* AuMn$_4$Ti$_5$ (P4/mmm): ML-r²SCAN reflectance at the dip minimum 50 %
* La$_6$BTe$_5$ (C2/m): ML-r2SCAN+rVV10 reflectance at the dip minimum 19 %
* AlNiSr (P2$_1$3): ML-r²SCAN reflectance at the dip minimum 48 %
* AgCuCa$_4$Ge$_4$ (C2/m): ML-r²SCAN reflectance at the dip minimum 40 %
* Y$_6$BAg$_5$ (C2/m): ML-r2SCAN+rVV10 reflectance at the dip minimum 35 %
* SrMgCu4 (F-43m): ML-r²SCAN reflectance at the dip minimum 47 %
* Nb$_3$CrCa$_4$O$_{12}$ (Im$\bar{3}$m): ML-r2SCAN+U reflectance at the dip minimum 4 %
* AmScGe2 (Pnma): ML-r²SCAN reflectance at the dip minimum 42 %
* Ga$_5$Ru$_4$Ni (P4/mmm): ML-r²SCAN reflectance at the dip minimum 35 %
* TbPtBi (P63/mmc): ML-r²SCAN reflectance at the dip minimum 43 %
* Mg$_2$GaGe (R3m): ML-r²SCAN reflectance at the dip minimum 46 %
* Pd$_4$La$_2$As$_3$Te (P$\bar{4}$m2): ML-r²SCAN reflectance at the dip minimum 41 %
* Sc4PTe2S (Cmc21): ML-r2SCAN+rVV10 reflectance at the dip minimum 28 %
* MoRhBa$_2$N$_2$ (Pmmm): ML-r²SCAN reflectance at the dip minimum 36 %
* N$_7$Pt (Fm$\bar{3}$m): ML-r²SCAN reflectance at the dip minimum 9 %
* HoTc6As8 (R-3): ML-r²SCAN reflectance at the dip minimum 44 %